# Predictions of a model fitted to DFT for materials that may not exist

Cs2KAu4B4N4 [P-6m2] by ML-r²SCAN+rVV10 → G 22.3 GPa
Rh2IrSn4 [Cmmm] by ML-r2SCAN → G 53 GPa
Li2Mg27Sn8Hf2O40 [P1] by ML-r2SCAN → G 55 GPa
Cs6Lu3Sc2Tl3F24 [C2] by ML-r2SCAN → G 14.2 GPa
SrYZn2Ga2 [P-3m1] by ML-r2SCAN → G 45.6 GPa
Mg3V2CoSn2Bi2Cl2 [P-1] by ML-r2SCAN → G 17.6 GPa
BaZn2CrO3N2 [P212121] by ML-r2SCAN → G 37.1 GPa
YNi2RhB [P4/mmm] by ML-r2SCAN → G 51 GPa
MgLa2CrO6 [P21/c] by ML-r²SCAN+U → G 82 GPa
TcBe16Sn8Si7As32 [P-4] by ML-r2SCAN → G 51 GPa
Ba2IrPb12Au2 [Im-3m] by ML-r2SCAN → G 16.9 GPa
Zr4CuAuC2 [Amm2] by ML-r2SCAN → G 69 GPa
Sc2AgAu4Si4 [P1] by ML-r2SCAN → G 37.2 GPa
BaHfZr3O9 [P-31m] by ML-r²SCAN+rVV10 → G 44.3 GPa
Sr7WB16 [P6/mmm] by ML-LDA → G 77 GPa
CuMgPdO4 [Imma] by ML-r2SCAN → G 52 GPa
LuBi3O6 [P2/m] by ML-r2SCAN → G 32.3 GPa
SrZn6Ag3Pt3 [P-62m] by ML-r2SCAN → G 27.7 GPa
GaH3WO6 [P-1] by ML-r²SCAN+rVV10 → G 28.7 GPa
Cr2Al9As13 [Amm2] by ML-r2SCAN → G 32.6 GPa
ScNb6Al7Ga2Bi [P2_1/c] by ML-r2SCAN → G 86 GPa
RaF2 [P-42_1m] by ML-r2SCAN → G 19.0 GPa
PuMg18In17Sb4 [P-4m2] by ML-r2SCAN → G 20.6 GPa
BaCaZnPt [R3m] by ML-r²SCAN+rVV10 → G 10.0 GPa
SrZn2Sb2 [P2] by ML-r2SCAN → G 20.5 GPa
Ti2Au2C [R-3m] by ML-r2SCAN → G 62 GPa
YMnB2 [Pnma] by ML-PBEsol → G 111 GPa
YBi7Si8O28 [C2] by ML-r2SCAN → G 47.1 GPa
TiCu3P2 [P4/nmm] by ML-r²SCAN+rVV10 → G 60 GPa
LaMgCu2Si2 [P-3m1] by ML-r2SCAN → G 58 GPa
Hf3Bi8P3Ir5Br4 [P4/mmm] by ML-r²SCAN+rVV10 → G 23.1 GPa
La4Sn3GeAu2 [Pmma] by ML-r2SCAN → G 32.8 GPa